Machine-learning estimates, not calculations

Compound	Space group	Case	Method	Result
rhombohedral lanthanum aluminate	R-3c	defect pair of a Be atom occupying an Al lattice site and a Zr atom occupying an Al lattice site	ML-estimated HSE06	binding energy E_b (Be_Al^• + Zr_Al^• ⇌ (Be_Al-Zr_Al)^••, > 0 is attractive) 0.15 eV
theta-alumina	-	defect pair of a Ge atom occupying an Al lattice site and a Mn atom occupying an Al lattice site	ML-estimated HSE06	binding energy E_b (neutral pair from neutral constituents, > 0 is attractive) 2.99 eV
CaF2	Fm-3m	Hf on Ca's site next to P on Ca's site	ML-estimated HSE06	binding energy E_b (E_F at midgap, > 0 is attractive) 0.01 eV
wurtzite ZnO	P63mc	Si on Zn's site next to interstitial C	ML-estimated HSE06	binding energy E_b (Si_Zn^•• + C_i^× + e⁻ ⇌ (Si_Zn-C_i)^•, > 0 is attractive) 0.37 eV
HfZrO4	Pc	Fe on Zr's site next to Fe on Zr's site, an ordered alloy	ML-estimated HSE06	binding energy E_b (Fe_Zr^× + Fe_Zr^• ⇌ (Fe_Zr-Fe_Zr)^•, > 0 is attractive) 0.16 eV
alpha-quartz silica	P3_221	defect pair of H in an interstitial position and N in an interstitial position	ML-predicted HSE06	binding energy E_b (neutral pair from neutral constituents, > 0 is attractive) 5.21 eV
wurtzite AlN	P63mc	In on Al's site next to interstitial C	ML-estimated HSE06	binding energy E_b (In_Al^× + C_i^• ⇌ (In_Al-C_i)^•, > 0 is attractive) 0.08 eV
cubic scandium oxide	Ia-3	defect pair of a S atom occupying an O lattice site and a Zn atom occupying a Sc lattice site	ML-predicted HSE06	binding energy E_b (E_F at midgap, > 0 is attractive) 1.1 eV
monoclinic hafnium oxide	P2_1/c	defect pair of a Br atom occupying an O lattice site and a P atom occupying an O lattice site	ML-HSE06	binding energy E_b (Br_O^• + P_O^••• ⇌ (Br_O-P_O)^••••, > 0 is attractive) 0.39 eV
InGaZnO4 (IGZO)	P2/m	defect pair of a Sr atom occupying a Ga lattice site and a Zr atom occupying a Ga lattice site, ordered alloy phase	estimated HSE06	binding energy E_b (Sr_Ga′ + Zr_Ga^• ⇌ (Sr_Ga-Zr_Ga)^×, > 0 is attractive) 0.47 eV
wurtzite gallium nitride	-	defect pair of F in an interstitial position and Na in an interstitial position	ML-predicted HSE06	binding energy E_b (neutral pair from neutral constituents, > 0 is attractive) 3.37 eV
diamond (carbon)	-	defect pair of a substitutional B dopant and a lattice vacancy	ML-HSE06	binding energy E_b (neutral pair from neutral constituents, > 0 is attractive) 3.88 eV
β-Si3N4	P63/m	In on Si's site next to P on Si's site	surrogate HSE06	binding energy E_b (In_Si′ + P_Si^• ⇌ (In_Si-P_Si)^×, > 0 is attractive) 0.8 eV
sphalerite-type cadmium telluride	-	defect pair of a Cl atom occupying a Te lattice site and a Mn atom occupying a Cd lattice site	estimated HSE06	binding energy E_b (neutral pair from neutral constituents, > 0 is attractive) 0.95 eV
cubic indium oxide	-	defect pair of a Ba atom occupying an In lattice site and a Hf atom occupying an In lattice site	ML-estimated HSE06	binding energy E_b (E_F at the CBM, > 0 is attractive) 0.54 eV
4H-silicon carbide	-	defect pair of an In atom occupying a C lattice site and interstitial C	ML-HSE06	binding energy E_b (In_C^× + C_i^•• ⇌ (In_C-C_i)^••, > 0 is attractive) 2.03 eV
zinc-blende GaAs	F-43m	vacancy of As next to interstitial Li	ML-estimated HSE06	binding energy E_b (V_As′ + Li_i^• ⇌ (V_As-Li_i)^×, > 0 is attractive) 0.77 eV
h-BN	P63/mmc	C on N's site next to Cu on B's site	ML-estimated HSE06	binding energy E_b (C_N^× + Cu_B^× ⇌ (C_N-Cu_B)^×, > 0 is attractive) 1.41 eV
diamond-cubic Ge	Fd-3m	Te on Ge's site next to interstitial Na	ML-predicted HSE06	binding energy E_b (Te_Ge^•• + Na_i^• ⇌ (Te_Ge-Na_i)^•••, > 0 is attractive) -0.54 eV
zincblende SiGe	-	defect pair of a Ga atom occupying a Ge lattice site and a Pd atom occupying a Ge lattice site, ordered alloy phase	estimated HSE06	binding energy E_b (E_F at midgap, > 0 is attractive) 0.14 eV
beta-Ga2O3	C2/m	C on Ga's site next to Ti on Ga's site	estimated HSE06	binding energy E_b (C_Ga^• + Ti_Ga^• ⇌ (C_Ga-Ti_Ga)^••, > 0 is attractive) 0.07 eV
alpha-SnO	P4/nmm	In on Sn's site next to Na on Sn's site	surrogate HSE06	binding energy E_b (neutral pair from neutral constituents, > 0 is attractive) 0.14 eV
zincblende gallium phosphide	F-43m	defect pair of a Hf atom occupying a Ga lattice site and a Sb atom occupying a Ga lattice site	ML-HSE06	binding energy E_b (E_F at midgap, > 0 is attractive) -0.14 eV
monoclinic ZrO2	P21/c	P on Zr's site next to Si on Zr's site	surrogate HSE06	binding energy E_b (neutral pair from neutral constituents, > 0 is attractive) 0.7 eV
anatase titanium dioxide	-	defect pair of a Be atom occupying a Ti lattice site and a Be atom occupying a Ti lattice site	ML-predicted HSE06	binding energy E_b (neutral pair from neutral constituents, > 0 is attractive) 1.3 eV
Si2N2O	Cmc21	As on Si's site next to Mg on Si's site	estimated HSE06	binding energy E_b (As_Si^• + Mg_Si′′ ⇌ (As_Si-Mg_Si)′, > 0 is attractive) 1.84 eV
hexagonal germanium dioxide	-	defect pair of a S atom occupying an O lattice site and Ni in an interstitial position	ML-predicted HSE06	binding energy E_b (neutral pair from neutral constituents, > 0 is attractive) 0.3 eV
tetragonal strontium titanate	-	defect pair of a Fe atom occupying a Ti lattice site and an Y atom occupying a Sr lattice site	estimated HSE06	binding energy E_b (Fermi level at the host's own trapped hole's level, > 0 is attractive) -0.02 eV
zincblende zinc selenide	-	defect pair of a F atom occupying a Se lattice site and C in an interstitial position	ML-HSE06	binding energy E_b (F_Se^• + C_i^× ⇌ (F_Se-C_i)^•, > 0 is attractive) 1.14 eV
wurtzite BeO	P63mc	N on O's site next to Y on Be's site	surrogate HSE06	binding energy E_b (N_O^• + Y_Be^• ⇌ (N_O-Y_Be)^••, > 0 is attractive) 0.21 eV
diamond cubic silicon	Fd-3m	defect pair of a substitutional Pd dopant and Na in an interstitial position	ML-predicted HSE06	binding energy E_b (E_F at midgap, > 0 is attractive) 0.29 eV
HfSiO4 (hafnium silicate)	I4_1/amd	defect pair of a Nb atom occupying a Si lattice site and N in an interstitial position	ML-predicted HSE06	binding energy E_b (Nb_Si′ + N_i′′ ⇌ (Nb_Si-N_i)′′′, > 0 is attractive) 0.2 eV